Q: What does ML-DFT-r2SCAN give for Al<sub>2</sub>Zn<sub>4</sub>AgLiO<sub>8</sub> (Pc)?
A: The clamped-ion dielectric permittivity ε(∞) is 3.64.